Estimates, from a fitted model

Columns: ML-estimated melting point T_m [K]; ML-estimated thermal conductivity [W/(m K)]; ML-estimated enthalpy of formation [eV/atom]; ML-estimated shear modulus G [GPa]; ML-estimated volume per atom [Å³/atom]
Tl2Sn(InSe3)2 870 0.454 -0.52 12.3 29.6
Ca2ZrO4 2500 4.23 -3.58 74 13.25
MoBr2 (molybdenum(II) bromide) (Cmc2_1) 770 1.62 -0.73 8.1 28.6
ZnRe1.98Os0.02O8 980 2.89 -1.62 15.9 16.32
LaK3Br6 900 0.71 -2.14 6.7 36.8
Rb2PtBr6 (Fm-3m) 810 0.65 -1.19 7.1 31.5
AgCs2Se3Br 770 0.348 -0.98 7.4 34.9
Dy2RhBr9 820 0.65 -1.60 8.3 31.4
Zr26Ni8In9 1600 10.4 -0.44 56 20.3
Ca6Eu6Cu3Au2O21 1800 2.60 -2.57 52 13.26
Tm26Co8W9 1300 1.44 -0.13 30.9 22.6
MgP 1500 3.64 -0.68 37.5 19.67
Eu2TbRb3Br6Cl4 960 0.69 -2.36 8.9 34.8
RbPd2 1200 27.5 -0.10 23.7 21.3
AsOF3 350 2.14 -1.97 10.9 14.13
NbB6 (Pm-3m) 2300 41.9 -0.09 112 8.74
PIr 1700 17.7 -0.60 95 14.25
Dy6TiO11 2400 2.49 -3.80 76 13.61
Cs3SmCl6 1100 0.62 -2.46 7.0 38.9
Cu2Pd 1300 215 -0.11 46.2 12.80
ScSn 1700 23.8 -0.75 41.4 23.2
I3N 310 1.11 0.35 5.3 36.8
NaSeCBr (Pnma) 520 1.28 -0.49 6.2 25.2
LiS (lithium disulfide) 920 2.45 -1.14 19.9 16.98